| crystal | functional | remark | predicted Tauc gap [eV] |
|---|---|---|---|
| amorphous Ge37Si19Te44 (at.%) | ML-r²SCAN with HSE06's shift | a learned potential made the glass; this method failed a lab check | 0.6 |
| amorphous (SiO2)0.734(Al2O3)0.209(Ta2O5)0.057 | ML-r²SCAN with HSE06's shift | a learned potential made the glass; this method failed a lab check | 5.6 |
| amorphous (HfO2)0.451(La2O3)0.22(CaO)0.329 | ML-r²SCAN with HSE06's shift | a learned potential made the glass; this method failed a lab check | 5.3 |
| amorphous (B2O3)0.274(SiO2)0.522(ZnO)0.204 | ML-r²SCAN with HSE06's shift | a learned potential made the glass; this method failed a lab check | 5.8 |
| amorphous (SiO2)0.793(Al2O3)0.117(GeO2)0.089 | ML-r²SCAN with HSE06's shift | a learned potential made the glass; this method failed a lab check | 6.0 |
| amorphous (Al2O3)0.681(MgO)0.319 | ML-r²SCAN with HSE06's shift | a learned potential made the glass; this method failed a lab check | 5.3 |
| amorphous (SiO2)0.43(ZrO2)0.28(HfO2)0.27(TiO2)0.02 | ML-r²SCAN with HSE06's shift | a learned potential made the glass; this method failed a lab check | 5.3 |
| amorphous Si76B24 oxynitride with 19% N | ML-r²SCAN with HSE06's shift | a learned potential made the glass; this method failed a lab check | 5.8 |